ML estimates.

| Crystal | Symmetry | Theory | Estimated minimum direct energy gap [eV] |
|---|---|---|---|
| K2Sr3Si3O10 | P-1 | ML-r2SCAN meta-GGA | 5.1 |
| triclinic C12H16O3 | P-1 | ML-HSE06 hybrid DFT | 4.7 |
| tetragonal K2Rb6CeY7Np2Te20 | P-42m | ML-HSE06 hybrid DFT | 1.9 |
| RhGeTe3 | R-3 | ML-HSE06 hybrid DFT | 1.0 |